Calculated results with some random noise added

| formula | symmetry | case | method | binding energy, neutral complex from neutral partners [eV] |
|---|---|---|---|---|
| wurtzite GaN | P63mc | Si_Ga substitutional defect and the O_N substitutional defect on neighbouring sites | approximate HSE06 | -0.57 |